Machine-learning estimates, not calculations

CdTe (F-43m), Se hopping via vacancies, zinc-blende, on Te's site, paired with a vacancy of Te, charge -2 / estimated r2SCAN / migration enthalpy: 1.84 eV